Neural-network predictions for materials that may not exist (not first-principles results):

Li3Y2C5 [P63/mmc] | ML-PBEsol | phonon-limited resistivity at 300 K: 29 μΩ cm
Ta2O5 [Pmmn, #59] | ML-r²SCAN+rVV10 | shear modulus: 61 GPa
Cr2CuRh3 [P-6m2] | ML-r²SCAN+rVV10 | shear modulus: 95 GPa
GeO2 [P63/mmc, #194], (20-21) face | ML-r2SCAN | ionization energy: 7.9 eV
PdIrNa3S7 [P1, #1] | ML-r²SCAN+rVV10 | bulk modulus: 32 GPa
Ni7PbSn8As16 [I-4] | ML-r²SCANh | estimated band gap: 0.0 eV
Sc6Mn [Cmcm, #63], neutral Mn vacancy, Mn-rich limit | ML-r2SCAN | defect formation energy: 1.3 eV
Ba2CrWO6 [I4/mmm] | ML-HSE06 | estimated band gap: 1.4 eV
ordered Hf0.75Zr0.25Se1.5S0.5 [P-1, #2], at a temperature of 300 K | ML-r²SCAN+rVV10 | isotopically pure lattice thermal conductivity: 5 W/(m K)
AlN [P63mc, #186], Al–N antisite pair, charge: 0 | ML-r2SCAN | energy to exchange two nearby atoms: 14.9 eV
Al0.9375Ga0.0625As0.0625Sb0.9375/AlAs0.3125Sb0.6875 on In0.375Al0.625Sb(001) | ML-HSE06 + SOC (remark: this method failed a lab check) | electron barrier from the first layer into the second: -0.2 eV
P-3m1 PtTe2(0001) on Cmcm Sr3Sn2O7(100) | ML-r²SCAN+rVV10 with HSE06 band edges (remark: this method failed a lab check) | electron barrier: 2.5 eV
Ga10Mn3 [P21/m, #11], neutral Mn vacancy, Mn-rich limit | ML-r2SCAN | defect formation energy: 0.9 eV
In0.5625Ga0.4375As0.3125P0.6875/In0.3125Ga0.6875As0.25P0.75 on a (001) GaAs substrate | ML-HSE06 + SOC (remark: this method failed a lab check) | hole barrier from the first layer into the second: 0.1 eV
ZrO2 [I41/amd, #141], Zr vacancy hopping, ion charge: 1, path: the easiest | ML-r²SCAN on a learned potential's paths | migration barrier: 2.2 eV
Sc3N [P63/mmc, #194] | ML-r2SCAN | phonon-limited resistivity at 300 K: 48 μΩ cm